Estimated by a model fitted to DFT

Crystal & Space group & Case & Functional & Result \\
\hline
4H-SiC & - & complex of a vanadium atom occupying a carbon lattice site and an aluminum atom occupying a silicon lattice site & ML-DFT-HSE06 & association energy for Al_Si[-1] + vanadium_C[0] -> (Al_Si-vanadium_C)[-1] (energy cost of separating the pair) 0.16 eV \\
beta-Ga2O3 & C2/m & K on Ga's site next to Si on Ga's site & ML-predicted DFT-HSE06 & association energy for K_Ga[+1] + Si_Ga[+1] -> (K_Ga-Si_Ga)[+2] (energy cost of separating the pair) 0.3 eV \\
cubic In2O3 & - & nitrogen–chlorine defect pair (NO–ClO) & ML-estimated DFT-HSE06 & association energy for Cl_O[+1] + N_O[-1] -> (Cl_O-N_O)[0] (energy cost of separating the pair) 0.59 eV \\
diamond cubic Si & - & zinc–titanium defect pair (ZnSi–TiSi) & estimated DFT-HSE06 & association energy for Ti_Si[0] + Zn_Si[0] -> (Ti_Si-Zn_Si)[0] (energy cost of separating the pair) 0.75 eV \\
zinc-blende CdTe & F-43m, #216 & fluorine–arsenic defect pair (FTe–AsTe) & ML-DFT-HSE06 & association energy for neutral defects (energy cost of separating the pair) 1.8 eV \\
alpha-Al2O3 & R-3c & Na on Al's site next to Sr on Al's site & estimated DFT-HSE06 & association energy for neutral defects (energy cost of separating the pair) 1.54 eV \\
molybdenite (MoS2) & P63/mmc, #194 & chlorine–lanthanum defect pair (Cl_i–La_Mo) & estimated DFT-HSE06 & association energy for La_Mo[-1] + Cl_i[0] -> (La_Mo-Cl_i)[-1] (energy cost of separating the pair) 0.54 eV \\
wurtzite BeO & - & tungsten–barium defect pair (WBe–BaBe) & estimated DFT-HSE06 & association energy for Ba_Be[-2] + W_Be[-2] -> (Ba_Be-W_Be)[-4] (energy cost of separating the pair) 0.3 eV \\
ZB GaAs & - & calcium–beryllium defect pair (CaGa–BeGa) & ML-estimated DFT-HSE06 & association energy for Be_Ga[-1] + Ca_Ga[-1] + h⁺ -> (Be_Ga-Ca_Ga)[-1] (energy cost of separating the pair) 0.1 eV \\
h-BN & P63/mmc & C on B's site next to Ga on N's site & ML-predicted DFT-HSE06 & association energy for C_B[+1] + Ga_N[0] -> (C_B-Ga_N)[+1] (energy cost of separating the pair) 1.93 eV \\
rutile SnO2 & P42/mnm & Ga on Sn's site next to Mg on Sn's site & ML-DFT-HSE06 & association energy for Ga_Sn[0] + Mg_Sn[+1] -> (Ga_Sn-Mg_Sn)[+1] (energy cost of separating the pair) 0.99 eV \\
hexagonal GaN & - & nickel–boron defect pair (Ni_i–B_Ga) & estimated DFT-HSE06 & association energy for B_Ga[0] + Ni_i[+2] -> (B_Ga-Ni_i)[+2] (energy cost of separating the pair) 1.03 eV \\
wurtzite ZnO & - & zinc–vacancy defect pair (Zn_i–Va_O) & estimated DFT-HSE06 & association energy for Va_O[0] + Zn_i[+2] -> (Va_O-Zn_i)[+2] (energy cost of separating the pair) 0.85 eV \\
diamond-cubic Ge & Fd-3m & Ga on Ge's site next to interstitial Ni & ML-predicted DFT-HSE06 & association energy for Ga_Ge[-1] + Ni_i[0] -> (Ga_Ge-Ni_i)[-1] (energy cost of separating the pair) 0.11 eV \\
CuAu-I ordered InGaAs2 & - & fluorine–antimony defect pair (F_i–Sb_Ga), ordered mixed crystal & ML-estimated DFT-HSE06 & association energy for Sb_Ga[+2] + F_i[-1] -> (Sb_Ga-F_i)[+1] (energy cost of separating the pair) 0.73 eV \\
wurtzite AlN & P63mc & Sr on Al's site next to a vacancy of N & ML-predicted DFT-HSE06 & association energy for Sr_Al[0] + Va_N[+2] -> (Sr_Al-Va_N)[+2] (energy cost of separating the pair) 3.65 eV \\
Si2N2O & Cmc21 & Cd on Si's site next to interstitial Ni & ML-predicted DFT-HSE06 & association energy for neutral defects (energy cost of separating the pair) 3.4 eV \\
HfSiO4 & I41/amd, #141 & titanium–copper defect pair (TiHf–CuHf) & ML-estimated DFT-HSE06 & association energy for Cu_Hf[-3] + Ti_Hf[0] -> (Cu_Hf-Ti_Hf)[-3] (energy cost of separating the pair) 0.37 eV \\
rutile (TiO2) & - & fluorine–phosphorus defect pair (F_i–P_Ti) & ML-estimated DFT-HSE06 & association energy for P_Ti[+1] + F_i[-1] -> (P_Ti-F_i)[0] (energy cost of separating the pair) 0.24 eV \\
HfZrO4 & Pc, #7 & lithium–nitrogen defect pair (Li_i–N_O), ordered mixed crystal & ML-estimated DFT-HSE06 & association energy for neutral defects (energy cost of separating the pair) 3.75 eV \\
cuprite (Cu2O) & - & complex of the vanadium interstitial and a nickel atom occupying a copper lattice site & estimated DFT-HSE06 & association energy for Ni_Cu[-1] + vanadium_i[0] -> (Ni_Cu-vanadium_i)[-1] (energy cost of separating the pair) 0.75 eV \\
baddeleyite-type HfO2 & - & beryllium–strontium defect pair (Be_i–Sr_Hf) & ML-predicted DFT-HSE06 & association energy for EF at the CBM (energy cost of separating the pair) 0.01 eV \\
rutile GeO2 & - & copper–vacancy defect pair (Cu_i–Va_O) & ML-predicted DFT-HSE06 & association energy for EF at the VBM (energy cost of separating the pair) -1.2 eV \\
beta-Si3N4 & - & manganese–carbon defect pair (MnSi–CSi) & ML-estimated DFT-HSE06 & association energy for EF at the CBM (energy cost of separating the pair) -1.43 eV \\